Machine-learning estimates for known or invented materials (not calculations).

ML-HSE06 run on Ag9Sc2YTb6Se18 (C2/m) (remark: 4f levels left out) finished: estimated energy gap = 2.04 eV
ML-r2SCAN+rVV10 run on a-Ge0.65Ga0.32Bi0.03O1.82 (remark: a learned potential made the glass) finished: E-modulus = 59 GPa
ML-r2SCAN on a learned potential's paths run on titanium trialuminide (TiAl3) (I4/mmm), migration of the aluminum vacancy, path: the easiest finished: migration barrier = 1.00 eV
ML-r2SCAN+rVV10 with HSE06 band edges run on HfPdSn(110) (F-43m) with a Zn2SnO4(010) (Imma) [spinel (110)] overlayer finished: VBO (film − the substrate) = -2.48 eV